Rough figures, taken from calculations and perturbed at random

compound  space group  case  method  remark  result
zinc blende ZnTe  -  interstitial Cr diffusion, q=0, unpaired electrons: 4  approximate r2SCAN  The search reached its limit of time before it had tried every likely hop, so a lower path is likelier than usual; In r2SCAN, at the highest saddle, a mostly filled level lies 0.15 eV above the host's conduction edge, so with that method's gap the defect may not hold this charge there; The lowest form's or the saddle's largest moves, in the smaller cell and then in HSE06, add up to over 0.8 Å, so HSE06's value is less sure  migration barrier in all three dimensions 0.4 eV
rutile germanium oxide  -  interstitial Sn diffusion, q=+2  approximate r2SCAN  r2SCAN's barrier changed by -0.31 eV from the smaller supercell to the larger, so it may not be converged in the cell's size; In r2SCAN, at the highest saddle, a mostly filled level lies 0.25 eV above the host's conduction edge, so with that method's gap the defect may not hold this charge there  energy barrier for migration within the (0 0 1) plane 2.97 eV
In2O3  Ia-3  K migration by the interstitial mechanism, bixbyite, charge +1  approximate r2SCAN  -  migration barrier in all three dimensions 2.62 eV
diamond-cubic germanium  -  interstitial Cr diffusion, q=+1, unpaired electrons: 5  approximate r2SCAN  -  migration barrier in all three dimensions 0.18 eV
anatase titanium(IV) oxide  -  interstitial Al diffusion, q=+3  approximate r2SCAN  -  migration barrier in all three dimensions 1.09 eV
InGaAs2  P-4m2  F migration by the interstitial mechanism, ordered zinc-blende, charge -1  approximate r2SCAN  The lowest form's or the saddle's largest moves, in the smaller cell and then in HSE06, add up to over 0.8 Å, so HSE06's value is less sure  energy barrier for migration within the (0 0 1) plane 0.54 eV
zinc blende gallium monophosphide  -  interstitial Br diffusion, q=+1  approximate r2SCAN  -  migration barrier in all three dimensions 1.24 eV
WS2  P63/mmc  Co migration by the interstitial mechanism, bulk 2H, charge +1, unpaired electrons: 2  approximate r2SCAN  -  energy barrier for migration within the (0 0 1) plane 0.14 eV
orthorhombic nickel monosilicide  -  diffusion of the Au(Ni)-V(Ni) complex  approximate r2SCAN  -  E_mig along [0 1 0] 2.55 eV
Au  Fm-3m  vanadium migration by the vacancy mechanism, fcc, on Au's site, paired with a vacancy of Au  approximate r2SCAN  -  migration barrier in all three dimensions 0.88 eV
SrTiO3  I4/mcm  F migration by the interstitial mechanism, tetragonal, charge -1  approximate HSE06  -  energy barrier for migration within the (1 1 0) plane 1.07 eV
bulk 2H-tungsten(IV) selenide  -  interstitial Sb diffusion, q=0, unpaired electrons: 1  approximate r2SCAN  r2SCAN's barrier changed by -0.13 eV from the smaller supercell to the larger, so it may not be converged in the cell's size  energy barrier for migration within the (0 0 1) plane 0.31 eV